Output of a DFT surrogate for materials that may not exist (not calculations).

When the Lu₃Sc/a-Al₂O₃ interface is calculated with ML-r2SCAN (remark: a learned potential made the glass), the unrelaxed work of separation is 4.50 J m-2.

We ran ML-r2SCAN on crystalline Ti3ZrN4 on amorphous SiO2 (remark: a learned potential made the glass) and found that its unrelaxed work of separation is 0.94 J m-2.

We ran ML-r2SCAN on crystalline Ta3CrN4 on amorphous HfO2 with 4.5 O/nm² between them (remark: a learned potential made the glass) and found that its unrelaxed work of separation is 4.40 J m-2.

We ran ML-r2SCAN on the Zr₃Fe/a-Al₂O₃ interface, interfacial oxygen 4.5 nm⁻² (remark: a learned potential made the glass) and found that its unrelaxed work of separation is 2.93 J m-2.

We ran ML-r2SCAN on the Zn₃Lu/a-Al₂O₃ interface (remark: a learned potential made the glass) and found that its unrelaxed work of separation is 1.92 J m-2.

When the W₃Ni/a-Al₂O₃ interface is calculated with ML-r2SCAN (remark: a learned potential made the glass), the unrelaxed work of separation is 2.23 J m-2.

When crystalline Ti3YN4 on amorphous HfO2 is calculated with ML-r2SCAN (remark: a learned potential made the glass), the unrelaxed work of separation is 1.99 J m-2.

When the Mn₃Ta/a-ZrO₂ interface is calculated with ML-r2SCAN (remark: a learned potential made the glass), the unrelaxed work of separation is 3.31 J m-2.